ML estimates for possibly hypothetical materials (not first-principles results)

ML-r²SCAN with spin–orbit coupling run on O6Ti2Zr (C2/m, no. 12) finished: valence spin splitting = 0.00 meV
ML-DFT (r2SCAN) run on Al2Ga2In4Si5Sr6 (Cc, no. 9) finished: interband ε2 (2 eV) = 22.3
ML-DFT (r2SCAN) run on Cu4SiTi2Zr3 (I4mm, no. 107) finished: rms Fermi velocity = 2.43 ×10⁵ m/s
ML-r²SCAN+rVV10 run on La8O3SiTe3 (R-3m, no. 166) finished: states at Fermi level with spin-orbit coupling = 0.516 per eV per atom
ML-r²SCAN shifted to the HSE06 gap run on Ba2PoTe4 (I4/mmm) finished: refractive index at 589 nm = 3.29
ML-r²SCAN+rVV10 run on Bi7Se11 (P-3m1) finished: states at Fermi level = 0.316 per eV per atom
ML-r²SCAN shifted to the HSE06 gap with spin–orbit coupling run on As2Li5Sb3Sr6Te4 (P-1, no. 2) finished: direct absorption at 589 nm = 13.6 per μm
ML-HSE06 with spin–orbit coupling run on junction between CdSe and Al0.4375Ga0.5625As0.3125Sb0.6875, strained to GaSb (001) finished: predicted first layer's gap = 1.30 eV
ML-DFT (r2SCAN) run on Ge2In3Ni (Cmmm, no. 65) finished: reflectance (633 nm) = 71.4 %
ML-r²SCAN+rVV10 shifted to the HSE06 gap run on Ge4Sb24Se35S5 (R-3m) finished: birefringence at long wavelengths = 0.52
ML-DFT (r2SCAN) run on AlGaPt2Sr (Imm2, no. 44) finished: interband ε2 (0.75 eV) = 44.1
ML-r²SCAN+rVV10 run on C6H6Hf4O3Si (P-1, no. 2) finished: elastic constant (C11) = 151 GPa